Neural-network predictions for materials that may not exist

[ML-HSE06 + SOC] Si0.5625Ge0.4375/Ge0.96875Sn0.03125 heterostructure, pseudomorphic on Si(001) (remark: this method failed a lab check): band offset VBM(Si0.5625Ge0.4375) − VBM(Ge0.96875Sn0.03125) = -0.7 eV
[ML-r2SCAN] RhSbSe (space group P213): optical dielectric constant calculated with r2SCAN = 20